At the ML-r2SCAN+rVV10 level, Cd1 Y3 Zn1 [Cmcm, no. 63] shows a shear modulus G of 33.2 GPa.

At the ML-r2SCAN+rVV10 level, SrLa2Bi2 [P21/m] shows a shear modulus G of 21.8 GPa.

At the ML-r²SCAN level, Ba1 Cu4 Ga10 Ni4 Y2 [P-3m1, no. 164] shows a shear modulus G of 48.3 GPa.

At the ML-r²SCAN level, Cr1 N2 Sr1 [I-42d, no. 122] shows a shear modulus G of 38.7 GPa.

According to ML-GGA-PBEsol, Ca1 Er1 S2 [P-3m1, no. 164] has a shear modulus G of 51 GPa.

According to ML-r²SCAN, ordered Zn0.5Cd0.5GeSb2 [P-4m2, no. 115] has a shear modulus G of 24.9 GPa.

At the ML-r²SCAN level, Ge3 S6 Sc4 Se6 [R3c, no. 161] shows a shear modulus G of 18.5 GPa.

According to ML-r²SCAN, Cd2 Pt3 Sc3 [P6_3/mcm, no. 193] has a shear modulus G of 31.7 GPa.